Estimates for ideal, clean interfaces

According to estimated r2SCAN+rVV10, BaMoO$_4$(101) on CuGaS$_2$(101) has a work of separation of 0.35 J/m².

According to estimated r2SCAN+rVV10, Ca$_4$Bi$_2$O(001) on trigonal Pr$_2$O$_3$(0001) has a work of separation of 0.83 J/m².

According to estimated r2SCAN+rVV10, Fm-3m Rh(100) on Fm-3m CdF2(111) (remark: this method failed a lab check: work of separation) has a work of separation of 0.93 J/m².

At the estimated r2SCAN+rVV10 level, TlCl(100) on BaMoO$_4$(112) shows a work of separation of 0.36 J/m².

According to estimated r2SCAN+rVV10, R-3c Ni3C(10-14) on P63/mmc TiSe(10-10) has a work of separation of 2.49 J/m².

According to estimated r2SCAN+rVV10, Be(10-11) on Cu$_3$Au(110) has a work of separation of 3.19 J/m².

According to estimated r2SCAN+rVV10, AlGaAs$_2$(001) [zincblende (100)] on Si(110) has a work of separation of 1.72 J/m².

According to estimated r2SCAN+rVV10, Cu$_3$TaSe$_4$(110) on Cu$_2$GeSe$_3$(010) has a work of separation of 0.7 J/m².

According to estimated r2SCAN+rVV10, NbP(101) on Ta$_2$AlC(0001) has a work of separation of 4.84 J/m².

At the estimated r2SCAN+rVV10 level, Na(110) on cubic LaAlO$_3$(110) (remark: this method failed a lab check: work of separation) shows a work of separation of 0.73 J/m².

According to estimated r2SCAN+rVV10, Ni$_3$P(110) on BaMg$_2$P$_2$(0001) (remark: this method failed a lab check: work of separation) has a work of separation of 1.46 J/m².

According to estimated r2SCAN+rVV10, Li(100) on SrTiO$_3$(100) (remark: this method failed a lab check: work of separation) has a work of separation of 1.72 J/m².

At the estimated r2SCAN+rVV10 level, Y$_3$Ge$_5$(011) on Au(100) shows a work of separation of 2.32 J/m².

At the estimated r2SCAN+rVV10 level, CoSi$_2$(111) on Li$_3$As(0001) (remark: this method failed a lab check: work of separation) shows a work of separation of 0.9 J/m².

At the estimated r2SCAN+rVV10 level, Ti(0001) on TiSi(001) (FeB structure) (remark: this method has passed no lab check, and failed one on pairs that react) shows a work of separation of 4.24 J/m².

At the estimated r2SCAN+rVV10 level, I4/mmm NbGa3(112) on P4/nmm BiOF(001) (remark: this method failed a lab check: work of separation) shows a work of separation of 0.89 J/m².

According to estimated r2SCAN+rVV10, YPd$_3$(100) on Nd$_2$O$_2$Se(01-11) (remark: this method failed a lab check: work of separation) has a work of separation of 1.45 J/m².

At the estimated r2SCAN+rVV10 level, the NiSi(111)–Na(110) interface (remark: this method has passed no lab check, and failed one on pairs that react) shows a work of separation of 1.46 J/m².

According to estimated r2SCAN+rVV10, P4/mmm CoPt(001) on Fm-3m PbSe(100) (remark: this method failed a lab check: work of separation) has a work of separation of 2.03 J/m².

At the estimated r2SCAN+rVV10 level, VH$_2$(111) on Nb$_3$Sn(111) shows a work of separation of 2.72 J/m².

According to estimated r2SCAN+rVV10, HfTe$_3$(001) on ZnF$_2$(100) (remark: this method failed a lab check: work of separation) has a work of separation of 0.25 J/m².

According to estimated r2SCAN+rVV10, BaMoO$_3$(100) on YPd$_3$(110) has a work of separation of 2.26 J/m².

According to estimated r2SCAN+rVV10, Cu$_2$HgGeS$_4$(110) on HfSe$_3$(10-1) has a work of separation of 0.42 J/m².

At the estimated r2SCAN+rVV10 level, YbIn(110) on TaNi$_2$(110) shows a work of separation of 2.84 J/m².